Al2CaSiAs4 (P2221), (210)-oriented surface / ML-RPBE / DFT (RPBE) adsorption energy for N*: 0.3 eV
Ag2HgSnSe3S (Cm), (110) surface / ML-RPBE / DFT (RPBE) adsorption energy for H*: 0.5 eV
HgFe2Gd2 (Cmmm), (010)-oriented surface / ML-r²SCAN / ΔE_ads(H2O) at the r²SCAN level: -0.7 eV
HfY4N5 (I4/m), (110)-oriented surface / ML-RPBE / DFT (RPBE) adsorption energy for O*: -0.8 eV
Pt2CuTe3 (P21), (001)-oriented surface / ML-BEEF-vdW, on RPBE's structures / BEEF-vdW-computed energy of adsorption for CH3: 0.9 eV
PbHf6Dy2O3 (P4/nmm), (001)-oriented surface / ML-RPBE / DFT (RPBE) adsorption energy for O*: -1.4 eV
Au3Cu5Te (P4/nmm), (001)-oriented surface / ML-BEEF-vdW, on RPBE's structures / BEEF-vdW oxygen adsorption energy E_ads: 2.3 eV
Rb2Al2Sb3 (Pbca), (010) surface / an ML model of the study of adsorption in HSE06 (starting from r²SCAN+rVV10's structures) / HSE06 adsorption energy of H: 0.4 eV
WRu2Os (Cmcm), (001) surface / ML-r²SCAN / r²SCAN ΔE_ads(H): -0.8 eV
Mg4NiPb (P4/nbm), (100) surface / an ML model of the study of adsorption in HSE06+D4 (starting from r²SCAN's structures) / HSE06+D4 adsorption energy of hydrogen: -0.5 eV
Al3Ni5 (Pbam), (010)-oriented surface / ML-RPBE / DFT (RPBE) adsorption energy for H*: -0.5 eV
FeThN (P42/mmc), (101)-oriented surface / ML-r²SCAN / r²SCAN ΔE_ads(H): -0.8 eV
Os3Zr4O14 (Cmmm), (100)-oriented surface / ML-RPBE / DFT (RPBE) adsorption energy for Cl*: 0.1 eV
Bi4Ga6O19 (I23), (110) surface / ML-RPBE / DFT (RPBE) adsorption energy for N*: 1.4 eV
Au9AlAc3 (Fm-3m), (111)-oriented surface / ML-BEEF-vdW, on RPBE's structures / BEEF-vdW-computed energy of adsorption for CO: -0.5 eV
BeZn3Se4 (P-43m), (100)-oriented surface / ML-BEEF-vdW, on RPBE's structures / BEEF-vdW oxygen adsorption energy E_ads: 1.2 eV